Calculated results with some random noise added

approximate HSE06 predicts that interstitial F in diamond-cubic Ge has a E(+1/-1) − E_VBM of -0.12 eV. approximate HSE06 predicts that O replacing a C atom paired with substitutional S on the C sublattice in C (Fd-3m) has a ε(+2/+1) referenced to the valence band edge of 1.63 eV. approximate r2SCAN predicts that Ta(Sn) diffusing via V(Sn) [-3] in SnO2 (P42/mnm) (rutile) has a diffusion barrier (along [0 0 1]) of 3.57 eV. approximate HSE06 gives the first-neighbour pair formed by Ga on the Zn sublattice and the N_O substitutional defect in crystalline InGaZnO4, with Ga and Zn ordered in rows (remark: Ga_Zn–N_O(+4) may not be converged; the host may rearrange around N_O(+3); N_O(+3) may not be converged) a reaction energy gain for Ga_Zn(+1) + N_O(+3) → Ga_Zn–N_O(+4) of -1.53 eV. approximate r2SCAN predicts that Be migration by the interstitial mechanism in InP (F-43m) (zinc-blende, charge +2) has a rate-limiting migration barrier (in all three dimensions) of 1.12 eV. approximate HSE06 predicts that interstitial Li atoms carrying total charge +1 in θ-Al2O3 has a hopping barrier for long-range diffusion (along [0 1 0]) of 0.61 eV. approximate HSE06 predicts that F on the O sublattice and the V_Hf defect side by side in o-HfO2 (Pca21) (remark: F_O–v_Hf can rearrange into a lower defect) has a transition level above valence band (-1/-3) of 1.25 eV. approximate HSE06 predicts that vacancy-mediated Cd_Mg (V_Mg partner) in the -2 charge state in MgO (Fm-3m) (rock-salt) has a kinetic barrier to long-range diffusion (in all three dimensions) of 2.16 eV. approximate HSE06 predicts that the Al_Hf-Mg_Hf complex in HfZrO4 (Pc) (an ordered alloy) (remark: the host may rearrange around Al_Hf–Mg_Hf(+1); a lower state of Al_Hf–Mg_Hf(+1) may be missing; the host may rearrange around Al_Hf–Mg_Hf(0)) has a +1/0 level relative to the VBM of 0.75 eV. approximate HSE06 predicts that Si on Al's site next to a vacancy of La in rhombohedral LaAlO3 has a binding energy when E_F lies at mid-gap of 0.38 eV. approximate HSE06 predicts that an Al_Ge substitution next to As replacing a Ge atom in tetragonal GeO2 has a binding energy evaluated at the valence band's top of 0.2 eV. approximate HSE06 predicts that a vacancy on the O site paired with the Si vacancy in zircon, ZrSiO4 (remark: v_O–v_Si(+2) can rearrange into a lower defect; the host may rearrange around v_O–v_Si(+2); the host may rearrange around v_O–v_Si(+1); v_O–v_Si can rearrange into a lower defect) has a transition level for +2/+1 relative to the VBM of 1.63 eV. approximate HSE06 predicts that a complex of aluminum substituting for gallium and an extra, interstitial oxygen atom in β-Ga2O3 (remark: the host may rearrange around Al_Ga–O_i(+2)) has an equilibrium binding energy at the host's own trapped hole's level of 0.18 eV. approximate HSE06 gives the +1 state of Cr(i) in zinc-blende GaAs (unpaired electrons: 5) a long-range migration barrier (in all three dimensions) of 0.28 eV. approximate r2SCAN gives As_N with a neighbouring V_N in WC-type TaN a rate-limiting migration barrier (within the (0 0 1) plane) of 5.29 eV. approximate r2SCAN predicts that the +4 state of W in interstitial configuration in TiO2 (I41/amd) (anatase) has a migration barrier (in all three dimensions) of 1.93 eV. approximate HSE06 gives a nearest-neighbor pair of a vacant oxygen site and a missing hafnium atom in hafnon (HfSiO4) (remark: v_Hf–v_O(-4) may not be converged) a transition level above valence band (-3/-4) of 4.96 eV. approximate HSE06 predicts that the Na_Cd substitutional defect directly beside a vacancy left by a missing Cd atom in zinc-blende CdTe (F-43m) has a binding energy for all-neutral constituents of 0.67 eV. approximate HSE06 gives an interstitial O atom immediately neighbouring one Te atom in place of a host Si atom in Si-I a pair binding energy (Te_Si(+1) + O_i(0) → Te_Si–O_i(+1)) of 0.29 eV. approximate r2SCAN predicts that migration of interstitial S in AlAs (F-43m) (zinc-blende, charge -2) has a migration barrier (in all three dimensions) of 1.68 eV. approximate HSE06 gives the P-on-Si substitution paired with one Cl atom in place of a host C atom at nearest-neighbour distance in 4H-SiC a transition level above valence band (+3/+2) of 1.4 eV. approximate HSE06 predicts that carbon at an arsenic site paired with the boron vacancy in c-BAs has a binding energy of the -2 complex of 0.46 eV. approximate HSE06 gives a complex of F substituting for O and a missing O atom in cubic Sc2O3 an energy of the +2/+1 transition above the valence band top of 3.94 eV. approximate r2SCAN gives Zn_int in the +2 charge state in WSe2 (bulk 2H) a kinetic barrier to long-range diffusion (within the (0 0 1) plane) of 0.78 eV. approximate HSE06 predicts that a complex of Sn substituting for Ga and a N interstitial in wurtzite GaN (P63mc) has a transition level above valence band (+2/+1) of 1.48 eV. approximate r2SCAN predicts that nickel migration by the vacancy mechanism in Ti (P63/mmc) (hcp, on Ti's site, paired with a vacancy of Ti) has a migration barrier (within the (0 0 1) plane) of 0.53 eV. approximate HSE06 predicts that a complex of hafnium on the yttrium site and a hafnium atom occupying an yttrium site in cubic Y2O3 (Ia-3) (remark: at or just beyond a band edge in HSE06) has an energy of the -1/-2 transition above the valence band top of 4.93 eV. approximate HSE06 gives substitutional tin on the silicon sublattice beside substitutional tin on the silicon sublattice in alpha-quartz SiO2 (P3221) a binding energy, neutral complex from neutral partners of -0.37 eV. approximate HSE06 predicts that substitutional Hf on the La sublattice paired with a missing O atom in hexagonal La2O3 (P-3m1) has a transition level above valence band (-2/-3) of 5.15 eV. approximate HSE06 gives an O_N substitution beside Al substituting for Si in sinoite (Si2N2O) an energy gain upon Al_Si(-1) + O_N(+1) → Al_Si–O_N(0) of 1.76 eV. approximate r2SCAN gives interstitial Li atoms carrying total charge +1 in Cu2O (Pn-3m) (cuprite) a migration barrier (in all three dimensions) of 0.15 eV. approximate HSE06 gives the nearest-neighbour pair of substitutional Mg on the B site and an extra H atom between lattice sites in h-BN (P63/mmc) a transition level above valence band (+1/0) of 0.68 eV.